Machine-learning estimates, not calculations

Pm-3m YMg(110) on I-42d ZnSnSb2(110) / surrogate r2SCAN+rVV10 (remark: this method failed a lab check: work of separation) / work of separation per unit area 1.91 J/m²
Pd$_{16}$S$_{7}$(110) deposited on RbTbS$_{2}$(10$\bar{1}$4) / surrogate r2SCAN+rVV10 (remark: this method failed a lab check: work of separation) / work of separation per unit area 1.21 J/m²
MnIr(101) deposited on RhSi(110) / surrogate r2SCAN+rVV10 / work of separation per unit area 3.57 J/m²
Rh(111) deposited on t-ZrO$_{2}$(100) / surrogate r2SCAN+rVV10 (remark: this method failed a lab check: work of separation) / work of separation per unit area 1.56 J/m²
In(001) deposited on BaTiF$_{6}$(10$\bar{1}$0) / surrogate r2SCAN+rVV10 (remark: this method failed a lab check: work of separation) / work of separation per unit area 0.22 J/m²
Nb$_{5}$Se$_{4}$(110) deposited on SrTl(110) / surrogate r2SCAN+rVV10 / work of separation per unit area 1.13 J/m²
NbC(100) deposited on NdSe(100) / surrogate r2SCAN+rVV10 / work of separation per unit area 1.35 J/m²
P4/mmm CoPt(101) on P6/mmm VB2(10-12) / surrogate r2SCAN+rVV10 / work of separation per unit area 3.96 J/m²
Ga(010)–MgO(001) interface / surrogate r2SCAN+rVV10 (remark: this method failed a lab check: a work of adhesion's change between two substrates) / interface separation energy 0.42 J/m²
Pt(100) deposited on Na$_{2}$PtO$_{2}$(010) / surrogate r2SCAN+rVV10 (remark: this method failed a lab check: work of separation) / work of separation per unit area 1.71 J/m²
HoHg(111) deposited on Cu$_{3}$Al(100) / surrogate r2SCAN+rVV10 / work of separation per unit area 2.49 J/m²
body-centered cubic W(100) deposited on Mo$_{2}$N(001) / surrogate r2SCAN+rVV10 / work of separation per unit area 4.74 J/m²